# Estimates from a network trained on simulations for known or invented materials (not first-principles results)

amorphous SiLaON (29.7 at.% Si, 7.9 at.% La, 45 at.% O and 17.5 at.% N) was studied in ML-r²SCAN+rVV10 (remark: a learned potential made the glass), where its mean bond length equals 1.946 Å.